Surrogate-model predictions

Compound & Functional & Remark & Separation work [J/m^2] \\
\hline
ScB₁₂ (100) on top of Mg (10-10) & surrogate r²SCAN+rVV10 & - & 2.69 \\
AlInAs₂ (100) [zincblende (110)] on top of GaSb (100) & surrogate r²SCAN+rVV10 & - & 1.06 \\
PdCoO₂ (01-12) on top of YOF (0001) & surrogate r²SCAN+rVV10 & this method failed a lab check: work of separation & 0.6 \\
ScSe (100) on top of ZnSe₂ (100) & surrogate r²SCAN+rVV10 & this method failed a lab check: work of separation & 1.85 \\
Pm-3m BaNbO3(111) on R-3 NaBiO3(0001) & surrogate r²SCAN+rVV10 & this method failed a lab check: work of separation & 6.86 \\
FeAs₂ (010) on top of Sr₂Sn (100) & surrogate r²SCAN+rVV10 & - & 1.33 \\
Pm-3m BaSnO3(110) on Fm-3m NaCl(100) & surrogate r²SCAN+rVV10 & - & 0.54 \\
PtGeSe (010) on top of OsP₂ (101) & surrogate r²SCAN+rVV10 & - & 2.24 \\